Estimated by a model fitted to DFT

Q: What does estimated r2SCAN+rVV10 give for P42/nmc HfO2(101) on P-3m1 Ac2O3(0001)?
A: The work of separation is 1.67 J/m2.

Q: What does estimated r2SCAN+rVV10 give for HgIn(10-14) deposited on As2Te3(001) (remark: this method failed a lab check: work of separation)?
A: The work of separation is 0.67 J/m2.

Task: estimate the estimated r2SCAN+rVV10 result for Fm-3m CoSi2(111) on P4/mbm Hf3Si2(110).
Answer: work of separation 4.42 J/m2

Q: What does estimated r2SCAN+rVV10 give for LiGa(110) deposited on RbHoSe2(10-14) (remark: this method failed a lab check: work of separation)?
A: The work of separation is 0.71 J/m2.

Task: estimate the estimated r2SCAN+rVV10 result for LaB6(111) deposited on ZrNi3(10-10).
Answer: work of separation 3.06 J/m2

Q: What does estimated r2SCAN+rVV10 give for Nb(111) deposited on ZrB12(111)?
A: The work of separation is 5.37 J/m2.

Task: estimate the estimated r2SCAN+rVV10 result for bcc W(110) deposited on Lu(0001).
Answer: work of separation 3.99 J/m2

Q: What does estimated r2SCAN+rVV10 give for I4/mcm TiSb2(110) on Fm-3m LaS(100)?
A: The work of separation is 1.42 J/m2.